# Predictions of a model fitted to DFT for possibly hypothetical materials (not calculations)

## Ca2Hf2ZnSn2O11 in P-3m1, trigonal
ML-DFT (r2SCAN) results
r2SCAN-BTE orientationally averaged lattice thermal conductivity at room temperature in the isotopically pure limit: 3.8 W/(m K)

## a-Ga2Zn2O5/3C-SiC heterojunction
ML-r2SCAN with hybrid band edges results
remark: a learned potential made the glass; this method failed a lab check
electron barrier height: -0.12 eV